{"compound": "BiSnF5", "space_group": "Cc", "method": "ML-DFT-r2SCAN", "high-frequency dielectric constant ε∞": 3.2}
{"compound": "NiAl2MgDy2O8", "space_group": "Cm", "method": "ML-DFT-r2SCAN", "high-frequency dielectric constant ε∞": 3.9}
{"compound": "Sc3BSe6", "space_group": "P-3", "method": "ML-DFT-HSE06", "high-frequency dielectric constant ε∞": 7.7}
{"compound": "Pt3Cd5V4Na2O23", "space_group": "P-3c1", "method": "ML-DFT-r2SCAN", "r2SCAN electronic dielectric constant": 5.6}
{"compound": "Al2Hg3S6", "space_group": "C2", "method": "ML-DFT-r2SCAN", "r2SCAN electronic dielectric constant": 6.2}
{"compound": "In4Mg3Cs9Sb6As3", "space_group": "Pnma", "method": "ML-DFT-r2SCAN", "high-frequency dielectric constant ε∞": 7.3}
{"compound": "Pt7CdK21I9", "space_group": "P21/c", "method": "ML-DFT-HSE06", "high-frequency dielectric constant ε∞": 4.0}
{"compound": "ZnSb2F12", "space_group": "P-1", "method": "ML-r²SCAN and r²SCAN+rVV10", "high-frequency dielectric constant ε∞": 2.2}
{"compound": "Ho2Sm4Se6O3", "space_group": "Pnnm", "method": "ML-DFT-r2SCAN", "r2SCAN electronic dielectric constant": 6.5}
{"compound": "HgBeSi2P4", "space_group": "I-4", "method": "ML-DFT-HSE06", "high-frequency dielectric constant ε∞": 10}
{"compound": "AgIn3Te4Se2S", "space_group": "I422", "method": "ML-DFT-r2SCAN", "r2SCAN electronic dielectric constant": 11}
{"compound": "EuNaAs2O7", "space_group": "C2", "method": "ML-DFT-HSE06", "high-frequency dielectric constant ε∞": 2.9}